crystal  symmetry  case  method  remark  result
CuYO<sub>2</sub>  #194  (10-10) surface plane  ML-PBEsol  -  ionisation energy 4.67 eV
Si<sub>0.58</sub>La<sub>0.23</sub>Zr<sub>0.19</sub>O<sub>1.885</sub> glass  -  -  ML-r2SCAN+rVV10  a learned potential made the glass  mass density 3.95 g cm⁻³